Estimated by a model fitted to DFT

Formula  Method  Remark  Result
LaCd(100) on Co2MnSi(110)  ML-estimated r²SCAN+rVV10  -  ideal work of separation (W_sep) 3.01 J/m²
V(110)/Ta-terminated ε-Fe2N-structured Ta2N(0001)  ML-estimated r²SCAN+rVV10  this method has passed no lab check, and failed one on pairs that react  separation work 5.64 J/m²